Estimates, from a fitted model

For each compound: ML-estimated ionization potential [electron-volts]; ML-estimated bulk modulus [gigapascals]; ML-estimated coefficient of linear thermal expansion [ppm/°C]; ML-estimated fundamental gap [eV]; ML-estimated melting point [kelvin]
BaCuSCl | 5.0, 47.7, 18.4, 3.12, 1200
GeCH5I3N2 | 5.6, 10.5, 26.5, 1.81, 530
In9 Se13 | 6.3, 30.8, 10.8, 1.76, 1100
CH6NPdCl3 | 6.7, 13.7, 27.5, 2.69, 440
Ge3 Hg6 S2 Se13 Zn1 | 6.3, 40.3, 9.9, 1.45, 960
Ga1 K2 Nd2 Te9 | 4.5, 26.4, 21.7, 0.88, 1100
H8 N4 Na6 O1 | 4.3, 21.0, 27.0, 3.63, 570
Br4 Pb1 | 7.6, 11.3, 32.3, 2.12, 390
Cu1 F1 S1 Zn1 | 5.7, 81, 14.9, 2.73, 1200
Na2 P1 Rb1 | 2.2, 23.0, 34.4, 1.12, 900
Cs3 I9 Nd2 | 5.9, 12.4, 32.6, 3.39, 960
SnSe0.06S1.94 (P-3m1) | 7.1, 30.0, 11.4, 2.12, 1000
C2 N10 Sr11 | 2.7, 58, 14.9, 1.81, 1400
IrO1.85S0.15 | 5.7, 223, 6.1, 1.59, 1600
Al1 O1 | 5.7, 127, 7.8, 3.61, 1900
Rb4Ca3Br10 | 7.1, 17.8, 32.9, 6.44, 960
Si0.25C0.75 | 6.2, 227, 2.0, 3.15, 2400
As1 Cs1 K2 | 1.8, 16.5, 39.3, 0.90, 870
Ge0.1Ga1.985Se3 | 6.1, 43.9, 9.9, 2.17, 1200
Cs3 S6 Zn1 | 4.4, 17.2, 28.3, 2.90, 840
P2 Sr2 Te6 | 5.3, 27.3, 17.8, 1.60, 1000
B1 Cu1 N1 S1 | 5.6, 87, 10.0, 2.50, 1100
As2 Be3 | 4.9, 83, 11.1, 1.33, 1800
GeH6CI3N | 5.5, 10.7, 28.0, 1.59, 490
C10 F4 S1 Se1 | 6.7, 11.4, 27.5, 2.71, 570
ZrS1.48Se0.52 | 6.7, 37.9, 12.9, 1.54, 1600
Zn1.7Sn0.3N2 | 5.5, 152, 8.2, 1.60, 1500
Cs3 I9 In2 | 6.2, 10.4, 34.4, 2.35, 710
GeH6CNCl3 | 7.3, 10.4, 30.4, 4.28, 360